compound, functional, Schottky barrier Φ_n [eV]
V(110) on TiO2-ended BaTiO3(001) (cubic perovskite structure), ML-r2SCAN+rVV10 with HSE06 band edges, -0.13
Fe(110)/KBr(001) (rock salt type) stack, ML-r2SCAN+rVV10 with HSE06 band edges, 1.86
Au(111)/YVO4(110) (zircon type) stack, ML-r2SCAN+rVV10 with HSE06 band edges, 0.71
Au(001)/LaInO3(100) (orthorhombic perovskite type) stack, ML-r2SCAN+rVV10 with HSE06 band edges, 2.03
CuPd(110)/LiF(110) (rock salt type) stack, ML-r2SCAN+rVV10 with HSE06 band edges, 6.25
Pd(111)/LiTaO3(11−20) (lithium niobate type) stack, ML-r2SCAN+rVV10 with HSE06 band edges, 1.97
Sn(100)/ZrO2(101) (tetragonal zirconia structure) stack, ML-r2SCAN+rVV10 with HSE06 band edges, 1.46
Rh(001) on AlN(11−20) (wurtzite structure), ML-r2SCAN+rVV10 with HSE06 band edges, 3.32